Machine-learning estimates, not calculations

Calculations on Fm-3m NiSi2(110) on I41/amd LuPO4(100) with ML-r2SCAN+rVV10 (remark: this method failed a lab check: work of separation) yield a work of separation of 0.4 J m⁻². Calculations on monoclinic titanium monoxide (001) with an orthorhombic dimolybdenum carbide (010) overlayer with ML-r2SCAN+rVV10 yield a work of separation of 3.39 J m⁻². Calculations on rhombohedral bismuth selenide (0001) with a cubic V₃Sn(100) overlayer with ML-r2SCAN+rVV10 (remark: this method failed a lab check: work of separation) yield a work of separation of 2.13 J m⁻². Calculations on hexagonal tungsten carbide (10-10) with a monoclinic Pd₇Se₂(10-1) overlayer with ML-r2SCAN+rVV10 yield a work of separation of 2.73 J m⁻². Calculations on hafnium oxide (001) (Pbca) with a monoclinic Ta₂Se₃(10-1) overlayer with ML-r2SCAN+rVV10 (remark: this method failed a lab check: work of separation) yield a work of separation of 0.45 J m⁻². With ML-r2SCAN+rVV10, we obtain for cubic strontium selenide (100) with a tetragonal tungsten monoboride (112) overlayer (remark: this method failed a lab check: work of separation) a work of separation of 1.26 J m⁻². Calculations on Ag(001) on Ca-ended CaSnO3(010) (orthorhombic perovskite structure) with ML-r2SCAN+rVV10 (remark: this method failed a lab check: a work of adhesion's change between two substrates) yield a work of separation of 0.75 J m⁻². With ML-r2SCAN+rVV10, we obtain for Fd-3m YPt2(111) on Pnma NdGaO3(110) (remark: this method failed a lab check: work of separation) a work of separation of 2.55 J m⁻².